{"compound": "LaPt2Au4", "space_group": "I4/mmm", "method": "ML-r2SCAN", "min. plasma freq. [eV]": 3.6}
{"compound": "Ca2Rh3PdAu4", "space_group": "P-4m2", "method": "ML-r2SCAN", "Debye characteristic temperature [K]": 218}
{"compound": "monoclinic Sr2NbO3(PO4)", "space_group": "Cm", "system": "at T = 300 K", "method": "ML-r2SCAN+U", "four-phonon percentage of the total scattering rate of heat-carrying phonons": 23}
{"compound": "tetragonal In2CS", "space_group": "I-42d", "system": "(001) slab, from the bulk band edges", "method": "ML-r2SCAN", "electron affinity [eV]": 4.2}